These calculated values have been blurred a little, so none is exact

monoclinic ZrO2, Ti on the Zr sublattice immediately neighbouring the Ge-on-Zr substitution | approximate HSE06 | energy released by the reaction Ge_Zr(0) + Ti_Zr(0) → Ge_Zr–Ti_Zr(0): -0.02 eV
HfO2 in Pca21, F substituting for O next to Y occupying one Hf site | approximate HSE06 | binding energy of the 0 complex: 1.13 eV
wurtzite GaN, O on N's site next to a vacancy of N | approximate HSE06 | pair binding energy (O_N(+1) + v_N(0) → O_N–v_N(+1)): 0.86 eV
diamond cubic Si, B_Si-V_Si complex | approximate HSE06 | binding energy of the neutral pair: 0.85 eV
low quartz (SiO2), Ge on the Si site beside F at an O site | approximate HSE06 | energy released by the reaction F_O(+1) + Ge_Si(0) → F_O–Ge_Si(+1): 0.49 eV
β-Ga2O3, one Ca atom in place of a host Ga atom in the first coordination shell of Be occupying one Ga site | approximate HSE06 | charge-neutral pair binding energy: 1.36 eV
4H-SiC in P63mc, O_C substitutional defect paired with Mg occupying one Si site at nearest-neighbour distance | approximate HSE06 | charge-conserving binding energy for Mg_Si(-1) + O_C(+2) → Mg_Si–O_C(+1): 2.87 eV